Machine-learning estimates, not calculations

At the ML-predicted r2SCAN+rVV10 level, full-Heusler Co₂MnAl(110)/tetragonal BaSrTi₂O₆(110) [perovskite (100)] (remark: this method failed a lab check: work of separation) shows a work of interfacial separation of 2.17 J/m².

At the ML-predicted r2SCAN+rVV10 level, CrB-type NiB(111)/orthorhombic VB(010) shows a work of interfacial separation of 4.78 J/m².

At the ML-predicted r2SCAN+rVV10 level, P6/mmm SrPd5(0001) on P-3m1 SrMg2Bi2(0001) (remark: this method failed a lab check: work of separation) shows a work of interfacial separation of 2.45 J/m².

According to ML-predicted r2SCAN+rVV10, the Ta(110)–KBr(001) interface (remark: this method failed a lab check: a work of adhesion's change between two substrates) has a work of separation (WoS) of 0.48 J/m².

According to ML-predicted r2SCAN+rVV10, vacancy-ordered double perovskite Cs₂ZrCl₆(110)/orthorhombic inverse perovskite Sr₃SiO(010) has a work of interfacial separation of 0.44 J/m².

According to ML-predicted r2SCAN+rVV10, CsCl-type VTc(100)/cubic Nb₃Ge(111) has a work of interfacial separation of 5.06 J/m².

At the ML-predicted r2SCAN+rVV10 level, face-centered cubic Pt(111)/cubic MgTe₂(100) (remark: this method failed a lab check: work of separation) shows a work of interfacial separation of 1.89 J/m².

According to ML-predicted r2SCAN+rVV10, cubic RuAl(110)/tetragonal Ta₅Si₃(110) has a work of interfacial separation of 4.56 J/m².

At the ML-predicted r2SCAN+rVV10 level, hexagonal Zr₅Si₃(101̄0)/body-centered cubic V(110) shows a work of interfacial separation of 4.3 J/m².

According to ML-predicted r2SCAN+rVV10, R3c BiAlO3(11-20) on Fm-3m RbI(110) has a work of interfacial separation of 0.6 J/m².

According to ML-predicted r2SCAN+rVV10, trigonal Ta₂C(0001)/monoclinic ZnAs₂(100) (remark: this method failed a lab check: work of separation) has a work of interfacial separation of 2.17 J/m².

According to ML-predicted r2SCAN+rVV10, the Pb(111)–Y₂SiO₅(001) interface (remark: this method failed a lab check: a work of adhesion's change between two substrates) has a work of separation (WoS) of 0.6 J/m².

At the ML-predicted r2SCAN+rVV10 level, B1 TbTe(100)/tetragonal InGaAs₂(100) [zincblende (110)] (remark: this method failed a lab check: work of separation) shows a work of interfacial separation of 0.92 J/m².

According to ML-predicted r2SCAN+rVV10, hexagonal NiSb(101̄0)/tetragonal ZrS(001) has a work of interfacial separation of 0.59 J/m².

According to ML-predicted r2SCAN+rVV10, tetragonal Nb₅Si₃(110)/CsCl-type YAg(110) has a work of interfacial separation of 2.91 J/m².

According to ML-predicted r2SCAN+rVV10, P63/mmc Co(10-11) on C2/m Gd3BiO3(100) (remark: this method failed a lab check: work of separation) has a work of interfacial separation of 2.33 J/m².

At the ML-predicted r2SCAN+rVV10 level, cubic LaH₂(111)/cubic BAs(110) (remark: this method failed a lab check: work of separation) shows a work of interfacial separation of 1.74 J/m².

At the ML-predicted r2SCAN+rVV10 level, inverse perovskite Ti₃AlN(110)/tetragonal LaCuOS(102) (remark: this method failed a lab check: work of separation) shows a work of interfacial separation of 2.3 J/m².

At the ML-predicted r2SCAN+rVV10 level, trigonal Ti₂O(101̄0)/α-GaF₃(011̄2) (remark: this method failed a lab check: work of separation) shows a work of interfacial separation of 3 J/m².

At the ML-predicted r2SCAN+rVV10 level, R-3c Ni3C(01-12) on P63/mmc CaIn2P2(0001) (remark: this method failed a lab check: work of separation) shows a work of interfacial separation of 3.1 J/m².

According to ML-predicted r2SCAN+rVV10, tetragonal HfH₂(112)/orthorhombic SrSnO₃(001) (remark: this method failed a lab check: work of separation) has a work of interfacial separation of 3.35 J/m².

At the ML-predicted r2SCAN+rVV10 level, P63/mcm Nb5N6(0001) on P-3m1 BaMg2As2(0001) (remark: this method failed a lab check: work of separation) shows a work of interfacial separation of 2.22 J/m².

At the ML-predicted r2SCAN+rVV10 level, rhombohedral LaAlO₃(0001)/orthorhombic BaI₂(001) shows a work of interfacial separation of 0.86 J/m².

At the ML-predicted r2SCAN+rVV10 level, cubic YMg(110)/cubic RuAl(110) shows a work of interfacial separation of 3.44 J/m².